Calculated results with some random noise added

When F_i–Mg_In in c-indium sesquioxide is calculated with approximate HSE06 (remark: Mg_In–F_i can rearrange into a lower defect), the double acceptor level (2-/-) above E_v is 1.78 eV.
We ran approximate HSE06 on Li on Zn's site next to Sn on Ga's site in InGaZnO4 [P2/m] (an ordered alloy) and found that its binding energy (energy cost of separating the pair) for (Li_Zn–Sn_Ga)^{0} from Li_Zn^{-} + Sn_Ga^{+} is 0.43 eV.
When migration of the Mo interstitial in cadmium(II) telluride [F-43m, cubic] (zinc-blende, q = +1, unpaired electrons: 5) is calculated with approximate r2SCAN, the three-dimensional migration energy is 0.83 eV.
When V_O–Al_Hf in hafnium zirconate [Pc, monoclinic] (ordered alloy phase) is calculated with approximate HSE06, the binding energy (energy cost of separating the pair) for (Al_Hf–V_O)^{0} from Al_Hf^{-} + V_O^{+} is 0.81 eV.